Estimates from a network trained on simulations for real and hypothetical materials:

Compound & Symmetry & Case & Theory & Result \\
\hline
As4CdGe2Zn & I-4, tetragonal & neutral cadmium vacancy, Cd-rich & ML-r2SCAN & formation energy 1.97 eV \\
Heusler PbPd2Sc & - & (111) surface & ML-r2SCAN & adsorption energy of Cl by r2SCAN -1.96 eV \\